Compound; Symmetry; Theory; Average volume per atom [Å³ per atom]
OsAuSiMn7; P1; ML-r²SCAN; 14.1
La2Y4Ir2CI; Amm2; ML-r²SCAN; 26.0
Y3Si4; Cmcm; ML-r²SCAN; 20.9
KRbSi4O9; R32; ML-r2SCAN+rVV10; 13.1
NaZn3Te3; P63/m; ML-r2SCAN+rVV10; 28.4
Na7Ag2As3; P63cm; ML-r2SCAN+rVV10; 23.4
Mg3Fe8CuI18Br6; P-1; ML-r2SCAN+U; 34.7
CaAu2As; Fm-3m; ML-r²SCAN; 20.3
Mg3Ta4O12H2; P3; ML-r²SCAN; 10.9
Mg4V2O9; P-3c1; ML-r2SCAN+U+rVV10; 9.87
MnNiZn2; Cmcm; ML-r²SCAN; 13.1
Si3IrSb; Cmcm; ML-r²SCAN; 18.6